InLuPO [P1], 300 K by ML-r²SCAN → isotopically pure lattice thermal conductivity 4.4 W/mK
SnLi2ZnS4 [I-42m] by ML-r²SCAN → E_f -1.04 eV/atom
Bi2WO10Te2 [C2/c] by ML-r²SCAN+rVV10 → bulk modulus 63 GPa
amorphous Al54Fe46 oxide by ML-r²SCAN+rVV10 (remark: a learned potential made the glass) → Young's modulus (Y) 130 GPa
NpCs2O4 [I4/mmm] by ML-r²SCAN+U → elastic shear modulus 24.7 GPa
HfO2(11-1) [P2_1/c] on top of HfSe2(0001) [P-3m1] by ML-r²SCAN+rVV10 (remark: this method failed a lab check) → work of separation per unit area 0.38 J/m²
Pt2Ni [C2/m] by ML-HSE → predicted band gap E_g 0.00 eV
Bi4Sb4Se3 [P-3m1] by ML-r²SCAN+rVV10 → E_f -0.20 eV/atom